These calculated values have been blurred a little, so none is exact

GeO2 (P3121), N migration by the interstitial mechanism, α-quartz, charge +3; approximate HSE06 hybrid DFT; migration barrier (along [0 0 1]) 1.01 eV
ZnTe (F-43m), Ta migration by the interstitial mechanism, zinc-blende, charge +1, unpaired electrons: 2; approximate r2SCAN meta-GGA (remark: The search reached its limit of time before it had tried every likely hop, so a lower path is likelier than usual); migration barrier (in all three dimensions) 1.25 eV
CdTe (F-43m), Cu migration by the vacancy mechanism, zinc-blende, on Cd's site, paired with a vacancy of Cd, charge -2, unpaired electrons: 1; approximate r2SCAN meta-GGA; migration barrier (in all three dimensions) 0.53 eV